Estimates for ideal, clean interfaces

| Compound | Method | Remark | Work of separation [J/m²] |
|---|---|---|---|
| PrH₂ (110)/LaSF (001) stack | ML-predicted r²SCAN+rVV10 | this method failed a lab check: work of separation | 0.9 |
| P63/mcm Y5Si3(10-10) on I4/mmm In(101) | ML-predicted r²SCAN+rVV10 | - | 2.2 |
| Pd (100)/ScCl₃ (0001) stack | ML-predicted r²SCAN+rVV10 | this method failed a lab check: work of separation | 0.5 |
| VB (101) covered by Y (0001) | ML-predicted r²SCAN+rVV10 | this method has passed no lab check, and failed one on pairs that react | 3.2 |
| Fm-3m Pt(110) on P2/c ZnWO4(010) | ML-predicted r²SCAN+rVV10 | this method failed a lab check: work of separation | 1.1 |
| Pa-3 MgSe2(110) on Cmcm CaPtO3(011) | ML-predicted r²SCAN+rVV10 | - | 1.5 |
| C2/m Ni3Sn4(001) on Pm-3m CsHgF3(100) | ML-predicted r²SCAN+rVV10 | this method failed a lab check: work of separation | 1.7 |
| hexagonal Co (10-10)/FeSe₂ (001) stack | ML-predicted r²SCAN+rVV10 | this method failed a lab check: work of separation | 2.4 |
| YSe (100)/ThSe (100) stack | ML-predicted r²SCAN+rVV10 | - | 1.2 |
| Sb(0001) on LiCl(001) (rock salt structure) | ML-predicted r²SCAN+rVV10 | this method failed a lab check: a work of adhesion's change between two substrates | 0.2 |
| Ta₂Ni (101)/Ag₂F (10-10) stack | ML-predicted r²SCAN+rVV10 | - | 3.3 |
| Mo₃Al₂C (100)/TiB₂ (10-12) stack | ML-predicted r²SCAN+rVV10 | - | 4.5 |
| RuB₂ (110)/Tl₂PtCl₆ (110) stack | ML-predicted r²SCAN+rVV10 | this method failed a lab check: work of separation | 0.8 |
| Ag (111)/LaCd (111) stack | ML-predicted r²SCAN+rVV10 | - | 2.1 |
| V₃B₂ (201)/ZrOS (110) stack | ML-predicted r²SCAN+rVV10 | this method failed a lab check: work of separation | 2.5 |
| P-3m1 Ta2C(10-10) on P63mc CdSe(10-10) | ML-predicted r²SCAN+rVV10 | this method failed a lab check: work of separation | 2.2 |